Crystal & Functional & Remark & Valence offset (film less substrate) [eV] \\
\hline
InGaN$_{2}$(010) [Pmc2$_{1}$] [wurtzite (10-10)]/SnO$_{2}$(100) [P4$_{2}$/mnm] & ML-r2SCAN+rVV10 with HSE06 band edges & - & 1.90 \\
Fm-3m TbN(100) on P-4m2 AlInAs2(112) [zincblende (110)] & ML-r2SCAN+rVV10 with HSE06 band edges & 4f levels left out & -0.26 \\
Sr$_{3}$P$_{4}$(110) [Fdd2]/SiGe(110) [F-43m] & ML-r2SCAN+rVV10 with HSE06 band edges & - & -0.67 \\
MgO(100) [Fm-3m]/RbLaSe$_{2}$(0001) [R-3m] & ML-r2SCAN+rVV10 with HSE06 band edges & - & -3.79 \\
TiP$_{2}$S$_{6}$(100) [Fdd2]/BaWO$_{4}$(001) [I4$_{1}$/a] & ML-r2SCAN+rVV10 with HSE06 band edges & - & 1.65 \\
CaGe$_{2}$O$_{5}$(100) [P-1]/GaS(0001) [P6$_{3}$/mmc] & ML-r2SCAN+rVV10 with HSE06 band edges & - & -2.44 \\
Fm-3m KF(100) on Pm-3m BaSnO3(110) & ML-r2SCAN+rVV10 with HSE06 band edges & - & -1.84 \\
SiGe(110) [F-43m]/GdGaO$_{3}$(001) [Pnma] & ML-r2SCAN+rVV10 with HSE06 band edges & 4f levels left out & 4.28 \\
LiCl(100) [Fm-3m]/ZnSe(100) [F-43m], coincidence cell 2 & ML-r2SCAN+rVV10 with HSE06 band edges & - & -2.97 \\
Al$_{2}$O$_{3}$(01-12) [R-3c]/BaCl$_{2}$(001) [Pnma] & ML-r2SCAN+rVV10 with HSE06 band edges & - & -0.20 \\
RbCaF$_{3}$(100) [Pm-3m]/Bi$_{4}$Si$_{3}$O$_{12}$(100) [I-43d] & ML-r2SCAN+rVV10 with HSE06 band edges & - & -1.89 \\
Si$_{2}$CN$_{4}$(100) [Aea2]/CaB$_{2}$O$_{4}$(101) [Pbcn] & ML-r2SCAN+rVV10 with HSE06 band edges & - & 1.43 \\
Sr$_{2}$ZnN$_{2}$(001) [I4/mmm]/SnO$_{2}$(100) [P4$_{2}$/mnm], coincidence cell 2 & ML-r2SCAN+rVV10 with HSE06 band edges & - & 3.07 \\
LiCl(100) [Fm-3m]/Sr$_{4}$As$_{2}$O(001) [I4/mmm] & ML-r2SCAN+rVV10 with HSE06 band edges & - & -3.87 \\
SiC(111)B [F-43m]/SrSb$_{2}$O$_{6}$(11-20) [P-31m] & ML-r2SCAN+rVV10 with HSE06 band edges & - & 2.81 \\
Te$_{3}$SeO$_{8}$(001) [P-1]/BaSnO$_{3}$(100) [Pm-3m] & ML-r2SCAN+rVV10 with HSE06 band edges & - & -0.02 \\
TiS$_{3}$(001) [P2$_{1}$/m]/BN(0001) [P6$_{3}$/mmc] & ML-r2SCAN+rVV10 with HSE06 band edges & - & 0.77 \\
TiO$_{2}$(110) [P4$_{2}$/mnm]/CaTiO$_{3}$(100) [Pnma] & ML-r2SCAN+rVV10 with HSE06 band edges & - & 0.77 \\
PdP$_{2}$O$_{6}$(210) [Pmna]/SrTiO$_{3}$(110) [Pm-3m] & ML-r2SCAN+rVV10 with HSE06 band edges & - & -0.02 \\
P63/mmc WS2(0001) on Pnma GeSe(100) & ML-r2SCAN+rVV10 with HSE06 band edges & - & -0.48 \\
SiSe$_{2}$(110) [Ibam]/RbHoSe$_{2}$(0001) [R-3m], coincidence cell 2 & ML-r2SCAN+rVV10 with HSE06 band edges & 4f levels left out & -2.51 \\
K$_{2}$Se$_{3}$(110) [Cmc2$_{1}$]/SrBi$_{2}$Ta$_{2}$O$_{9}$(100) [Cmc2$_{1}$] & ML-r2SCAN+rVV10 with HSE06 band edges & - & 2.12 \\
YCuS$_{2}$(001) [Pnma]/Ca$_{2}$Ge(001) [Pnma] & ML-r2SCAN+rVV10 with HSE06 band edges & - & -2.24 \\
HfSe$_{3}$(001) [P2$_{1}$/m]/Ge(100) [Fd-3m] & ML-r2SCAN+rVV10 with HSE06 band edges & - & -0.57 \\